Surrogate-model predictions for materials that may not exist (not simulated directly).

At the ML-r2SCAN level, DyCo2Si2 in I4/mmm shows an intrinsic resistivity at 300 K of 13.0 micro-ohm cm.
At the ML-r2SCAN+rVV10 level, Ra2ZnP2 in Ibam shows an estimated bandgap energy of 0.95 eV.
According to an ML model of a dielectric-dependent hybrid with spin–orbit coupling, the β-Al1.25In0.5Ga0.25O3/β-Ga2O3 interface grown on β-Al0.5Ga1.5O3(001) (remark: this method failed a lab check) has a conduction band offset (second layer relative to the first layer) of -0.39 eV.
According to ML-r2SCAN, MgCu2Ge in I41/amd has a G of 37.3 GPa.